Estimates for ideal, clean interfaces

* cubic LaB₆ (111) grown on hexagonal InN (10-10): ML-r²SCAN+rVV10 (remark: this method failed a lab check: work of separation) work of separation 1.8 J/m²